Estimates, from a fitted model

# ML-estimated Poisson ratio; ML-estimated formation enthalpy [eV/atom]
Cs2H29 = 0.29 0.05
Cu2Ga0.06Ge0.94Se3 = 0.27 -0.31
Na4Ho3AsMo2O15 = 0.30 -2.63
Er7Br2I12N = 0.28 -1.60
CdTiOs2P2 = 0.32 -0.51
Fe0.3Ti2.7Al1.1C1.8 (iron titanium aluminum carbide) = 0.20 -0.77
Sr4Tl4GeH2O13 = 0.33 -1.81
YbHf = 0.26 -0.05